Surrogate-model predictions

compound  space group  case  method  remark  result
4H-SiC  P63mc  P on C's site next to interstitial Co  surrogate HSE06  -  neutral complex dissociation energy 0.77 eV
wurtzite GaN  P63mc  complex of Y at a site normally held by Ga and Mg occupying one Ga site at nearest-neighbour separation  estimated HSE06  -  complex binding energy with E_F at mid-gap 0.01 eV
monoclinic HfO2  P21/c  Li atom occupying a Hf site next to a missing O atom  ML-HSE06  -  binding energy of the +1 complex 1.75 eV
diamond (C)  -  Cl_i defect directly beside one Ga atom in place of a host C atom  estimated HSE06  shallow levels aren't counted  thermodynamic charge transition level (-1/-2) from the valence band 5.11 eV
monoclinic ZrO2  P21/c  interstitial Li next to interstitial vanadium (V, which isn't a vacancy)  ML-HSE06  shallow levels aren't counted  trap level E_t − E_v (1+/0) 4.45 eV
alpha-quartz SiO2  P3221  complex of interstitial Fe and interstitial O  ML-HSE06  -  charge-conserving binding energy for Fe_i(0) + O_i(-1) → Fe_i–O_i(-1) 2.82 eV
diamond cubic Si  Fd-3m  nearest-neighbour configuration of an extra Co atom between lattice sites and the V_Si defect  ML-HSE06  -  fixed-charge binding energy for v_Si(-2) + Co_i(+1) → v_Si–Co_i(-1) 2.04 eV
tungstenite (WS2)  P63/mmc  one Cl atom in place of a host S atom with In at a site normally held by W as its nearest neighbour  ML-estimated HSE06  -  pair binding energy for a Fermi level at the valence band's top 0.98 eV
Al2O3  R-3c  vacancy-mediated Te diffusion, corundum, on O's site, paired with a vacancy of O, charge 0  surrogate HSE06  -  migration barrier 4.9 eV
zinc-blende InP  -  substitutional As on the In site next to one Re atom in place of a host In atom  ML-estimated HSE06  -  binding energy of the neutral pair 0.29 eV
beta-Si3N4  -  Y in place of one Si atom paired with an extra, interstitial O atom  ML-predicted HSE06  -  binding energy (positive if they attract) (Y_Si(-1) + O_i(-1) → Y_Si–O_i(-2)) 0.21 eV
hexagonal La2O3  P-3m1  substitutional Si on the La site immediately neighbouring one Li atom in place of a host La atom  ML-predicted HSE06  -  neutral-state association energy 3.86 eV